Surrogate-model predictions

Q: What does surrogate r²SCAN+rVV10 give for hexagonal NiAs(10-10)/hexagonal YSi2(11-20)?
A: The work of separation W_sep is 1.25 J/m2.

Q: What does surrogate r²SCAN+rVV10 give for face-centered cubic Rh(111)/body-centered cubic Ta(110)?
A: The work of separation W_sep is 6.02 J/m2.